Estimates for ideal, clean interfaces

orthorhombic perovskite GdGaO3(100) on top of orthorhombic perovskite LaCrO3(100) by estimated r2SCAN+rVV10 => separation work 3.2 J/m2
Fm-3m Ir(110) on R-3m KErTe2(10-14) by estimated r2SCAN+rVV10 (remark: this method failed a lab check: work of separation) => separation work 2 J/m2
tetragonal BaNb4O6(100) on top of monoclinic Ni3Sn4(001) by estimated r2SCAN+rVV10 => separation work 2.1 J/m2
Pm-3m NdZn(100) on Immm CsS(011) by estimated r2SCAN+rVV10 (remark: this method failed a lab check: work of separation) => separation work 1.3 J/m2
MoB2(01−12)/In(101) interface by estimated r2SCAN+rVV10 (remark: this method has passed no lab check, and failed one on pairs that react) => ideal work of separation (W_sep) 2.3 J/m2
cubic TmAu(111) on top of rhombohedral Bi3Se4(0001) by estimated r2SCAN+rVV10 => separation work 2.5 J/m2
cubic BaNbO3(111) on top of cubic CaSe(100) by estimated r2SCAN+rVV10 (remark: this method failed a lab check: work of separation) => separation work 0.9 J/m2
MoB(112)/Cr(110) interface by estimated r2SCAN+rVV10 (remark: this method has passed no lab check, and failed one on pairs that react) => ideal work of separation (W_sep) 4.4 J/m2
hexagonal PtSb(10-11) on top of cubic V3Sb(110) by estimated r2SCAN+rVV10 => separation work 4.4 J/m2
cubic CoAl(100) on top of tetragonal BaSrTi2O6(110) [perovskite (100)] by estimated r2SCAN+rVV10 (remark: this method failed a lab check: work of separation) => separation work 4.3 J/m2
spinel ZnRh2O4(100) on top of trigonal Te(10-10) by estimated r2SCAN+rVV10 => separation work 1.5 J/m2
trigonal Ta2C(01-11) on top of cubic CsBr(110) by estimated r2SCAN+rVV10 (remark: this method failed a lab check: work of separation) => separation work 0.5 J/m2
tetragonal AgGaSe2(103) on top of cubic ZnTe(110) by estimated r2SCAN+rVV10 => separation work 0.4 J/m2
MgCu2-type YPt2(111) on top of cubic MgAu(100) by estimated r2SCAN+rVV10 => separation work 2.9 J/m2
α-Tl(10-11) on top of trigonal La2O3(0001) by estimated r2SCAN+rVV10 (remark: this method failed a lab check: work of separation) => separation work 0.5 J/m2
orthorhombic TiGe2(111) on top of tetragonal ZrH2(101) by estimated r2SCAN+rVV10 => separation work 1.9 J/m2
cubic CsPbCl3(110) on top of orthorhombic LaAsTe(001) by estimated r2SCAN+rVV10 => separation work 0.7 J/m2
orthorhombic CrB(111) on top of cubic K2PtCl6(110) by estimated r2SCAN+rVV10 (remark: this method failed a lab check: work of separation) => separation work 0.6 J/m2
face-centered cubic Pt(110) on top of cubic IrP3(110) by estimated r2SCAN+rVV10 (remark: this method failed a lab check: work of separation) => separation work 4.4 J/m2
rhombohedral ZnTiO3(0001) on top of SiO2(101) (I-42d) by estimated r2SCAN+rVV10 => separation work 1.7 J/m2
full-Heusler Co2FeAl(110) on top of tetragonal Bi2O2Se(112) by estimated r2SCAN+rVV10 (remark: this method failed a lab check: work of separation) => separation work 1.4 J/m2
hexagonal VB2(10-12) on top of tetragonal TaRu(110) by estimated r2SCAN+rVV10 => separation work 5 J/m2
cubic CaS(100) on top of tetragonal Bi2OS2(001) by estimated r2SCAN+rVV10 => separation work 0.8 J/m2
face-centered cubic Pt(100) on top of hexagonal Sr(0001) by estimated r2SCAN+rVV10 => separation work 3.5 J/m2
cubic LuS(100) on top of rhombohedral perovskite LaCuO3(11-20) by estimated r2SCAN+rVV10 => separation work 5.1 J/m2
chalcopyrite CuBS2(103) on top of cubic SiC2N4(100) by estimated r2SCAN+rVV10 => separation work 0.7 J/m2
orthorhombic Ni3B(001) on top of tetragonal Li2CN2(101) by estimated r2SCAN+rVV10 (remark: this method failed a lab check: work of separation) => separation work 1.1 J/m2
cubic Sr3SnO(100) on top of face-centered cubic Al(100) by estimated r2SCAN+rVV10 => separation work 1.4 J/m2
YVO4(110)/CoAl(110) interface by estimated r2SCAN+rVV10 (remark: this method failed a lab check: a work of adhesion's change between two substrates) => ideal work of separation (W_sep) 1.2 J/m2
hexagonal Tm(0001) on top of orthorhombic Mo2C(010) by estimated r2SCAN+rVV10 => separation work 4.1 J/m2
cubic MgAu(111) on top of orthorhombic CaAg(010) by estimated r2SCAN+rVV10 => separation work 1.8 J/m2
Zr-terminated CaZrO3(010)/La(111) interface by estimated r2SCAN+rVV10 (remark: this method failed a lab check: a work of adhesion's change between two substrates) => ideal work of separation (W_sep) 1.6 J/m2